Approximate values from a learned model for real and hypothetical materials (not first-principles results).

We ran ML-r²SCAN on Pt3V deposited on zirconia, with 7 interfacial O atoms per nm² (remark: a learned potential made the glass) and found that its unrelaxed work of separation is 3.05 J/m2.
When Si/Si0.15625Ge0.84375 on Ge(001) is calculated with ML-HSE06+SOC (remark: this method failed a lab check), the Ev(Si) - Ev(Si0.15625Ge0.84375) is -0.42 eV.
When Mg6Ga2N (Fm-3m) is calculated with ML-r²SCAN, the E_f is -0.29 eV atom⁻¹.
When amorphous Sb26Ge13S51Se10 is calculated with ML-r2SCAN with HSE06's shift (remark: a learned potential made the glass; this method failed a lab check), the estimated optical band gap (Tauc) is 1.94 eV.